Estimated by a model fitted to DFT

rutile IrO2(101) grown on hexagonal C(0001); ML-r2SCAN+rVV10; W_sep 0.4 J m-2
Y(0001) bonded to α-cristobalite-type SiO2(001); ML-r2SCAN+rVV10 (remark: this method failed a lab check: a work of adhesion's change between two substrates); W_sep 3.22 J m-2
hexagonal Ru(0001) grown on monoclinic Ni3Sn4(100); ML-r2SCAN+rVV10; W_sep 3.16 J m-2
I4/mcm CuAl2(101) on Fm-3m Cu(111); ML-r2SCAN+rVV10; W_sep 2.91 J m-2
tetragonal Ti5Si4(001) grown on hexagonal TiSe(10-10); ML-r2SCAN+rVV10; W_sep 2.4 J m-2
pyrite-type PdAs2(100) grown on bcc Na(110); ML-r2SCAN+rVV10; W_sep 1.45 J m-2
rhombohedral CuRhO2(10-11) grown on cubic GaN(110); ML-r2SCAN+rVV10; W_sep 2.15 J m-2
cubic PmPo(100) grown on cubic CrN(100); ML-r2SCAN+rVV10 (remark: this method failed a lab check: work of separation); W_sep 1.32 J m-2
tetragonal Sr4As2O(001) grown on tetragonal HfO2(100); ML-r2SCAN+rVV10; W_sep 0.89 J m-2
CsCl-type NdCd(110) grown on orthorhombic perovskite SrRuO3(100); ML-r2SCAN+rVV10; W_sep 3.56 J m-2
cubic FeRh(110) grown on CdSb-type ZnAs(100); ML-r2SCAN+rVV10 (remark: this method failed a lab check: work of separation); W_sep 1.9 J m-2
P63/mmc Ru(0001) on Pnma MoGe2(001); ML-r2SCAN+rVV10; W_sep 4.23 J m-2
Pm-3m Cu3Au(100) on P6/mmm NbB2(0001); ML-r2SCAN+rVV10; W_sep 4.49 J m-2
orthorhombic ScAlN2(110) [wurtzite (10-10)] grown on rutile CoF2(110); ML-r2SCAN+rVV10; W_sep 1.74 J m-2
Fddd RuGa2(001) on Fm-3m Li2Te(111); ML-r2SCAN+rVV10; W_sep 0.9 J m-2
pyrite-type PdAs2(100) grown on cubic BaO(100); ML-r2SCAN+rVV10 (remark: this method failed a lab check: work of separation); W_sep 0.64 J m-2
cubic CdTe(111)B grown on TiSi2-type RuAl2(001); ML-r2SCAN+rVV10; W_sep 1.14 J m-2
Fd-3m LuIr2(100) on P63/mmc Ru(0001); ML-r2SCAN+rVV10; W_sep 4.2 J m-2
orthorhombic ScSi(010) grown on AlB2-type ThNi2(10-11); ML-r2SCAN+rVV10; W_sep 2.44 J m-2
tetragonal AgInS2(101) grown on cubic CsBr(110); ML-r2SCAN+rVV10; W_sep 0.37 J m-2
cubic TiIr3(100) grown on monoclinic TaSb2(10-1); ML-r2SCAN+rVV10; W_sep 2.82 J m-2
L12 HfIr3(100) grown on cubic Nb3Sn(110); ML-r2SCAN+rVV10; W_sep 5.96 J m-2
rock-salt InTe(100) grown on B2 TiRe(100); ML-r2SCAN+rVV10; W_sep 2.83 J m-2
orthorhombic Ta3N5(110) grown on orthorhombic Bi2SiO5(100); ML-r2SCAN+rVV10; W_sep 1.72 J m-2